## Sc2CS [P-3m1, no. 164]
ML-DFT-r2SCAN results
plasma energy: 0.98 eV

## Pd2AsO6 [P4_2/mnm, no. 136]
ML-DFT-r2SCAN results
plasma energy: 2.14 eV

## La5Y3Tm2Pd15 [Pmma]
ML-DFT-r2SCAN results
plasma energy: 2.73 eV

## Ta6AuAl [Pm-3, no. 200]
ML-DFT-r2SCAN results
plasma energy: 3.69 eV

## PdRuRhSi [F-43m]
ML-DFT-r2SCAN results
plasma energy: 4.94 eV

## Ta2In3 [C2/m, no. 12]
ML-DFT-r2SCAN results
plasma energy: 3.42 eV

## Sr6ZrBPd5Rh6 [P2/m, no. 10]
ML-DFT-r2SCAN results
plasma energy: 3.01 eV

## Ti3CuGa3Ge2 [P-62m, no. 189]
ML-DFT-r2SCAN results
plasma energy: 1.90 eV

## Sc3Ir4Ge2Si2 [Immm, no. 71]
ML-DFT-r2SCAN results
plasma energy: 3.08 eV

## Cr2Se3 [P-31c]
ML-DFT-r2SCAN results
plasma energy: 0.57 eV

## CuIr2S4 [Fd-3m, no. 227]
ML-DFT-r2SCAN results
plasma energy: 2.05 eV

## RuAu3As2 [Ibam, no. 72]
ML-DFT-r2SCAN results
plasma energy: 3.47 eV

## Pd6CuPt5 [Immm, no. 71]
ML-DFT-r2SCAN results
plasma energy: 5.03 eV

## MoBi2S [C2/m, no. 12]
ML-r2SCAN+rVV10 results
plasma energy: 3.98 eV

## Y2Au6Ga [P-3m1]
ML-DFT-r2SCAN results
plasma energy: 4.90 eV

## La9Zr6Zn10In30 [Im-3m, no. 229]
ML-DFT-r2SCAN results
plasma energy: 2.34 eV